Surrogate-model predictions

Cs₂O(0001) (R-3m)/K₂Se(111) (Fm-3m) interface by estimated r²SCAN+rVV10 → work of separation 0.15 J/m²
Ca(100) (Fm-3m)/ZrSi₂(010) (Cmcm) interface by estimated r²SCAN+rVV10 → work of separation 2.32 J/m²
ThNi₂(10-11) (P6/mmm)/TbHg(110) (Pm-3m) interface by estimated r²SCAN+rVV10 → work of separation 2.49 J/m²
LuPd(111) (Pm-3m)/TlF(001) (Pbcm) interface by estimated r²SCAN+rVV10 (remark: this method failed a lab check: work of separation) → work of separation 1.73 J/m²
CaTi₂O₄(010) (Cmcm)/Nb(110) (Im-3m) interface by estimated r²SCAN+rVV10 → work of separation 2.75 J/m²
K(110) on a scheelite-type PbWO₄(101) substrate by estimated r²SCAN+rVV10 (remark: this method failed a lab check: a work of adhesion's change between two substrates) → work of separation 0.76 J/m²
4H SiC(0001)A/RuAs₂(010) (Pnnm) interface by estimated r²SCAN+rVV10 → work of separation 3.05 J/m²
CoSi(111) (P2₁3)/BP(111)A (F-43m) interface by estimated r²SCAN+rVV10 (remark: this method failed a lab check: work of separation) → work of separation 3.42 J/m²
Ir(111) on a Mo-terminated cubic perovskite-type SrMoO₃(001) substrate by estimated r²SCAN+rVV10 (remark: this method has passed no lab check, and failed one on pairs that react) → work of separation 2.8 J/m²
AuZn(100) (Pm-3m)/ZrS₂(0001) (P-3m1) interface by estimated r²SCAN+rVV10 (remark: this method failed a lab check: work of separation) → work of separation 1.11 J/m²
NiS(02-21) (R3m)/V₃B₂(100) (P4/mbm) interface by estimated r²SCAN+rVV10 → work of separation 4.24 J/m²
Ta₂B(001) (I4/mcm)/PtAs₂(100) (Pa-3) interface by estimated r²SCAN+rVV10 (remark: this method failed a lab check: work of separation) → work of separation 3.9 J/m²